Surrogate-model predictions

crystal; symmetry; system; functional; binding energy of the complex for E_F = E_v + E_g/2 (positive if bound) [eV]
monoclinic hafnium oxide; #14; K substitutional on Hf complexed with a Si substitutional on Hf (K(Hf)–Si(Hf)); ML-predicted HSE06; 1.42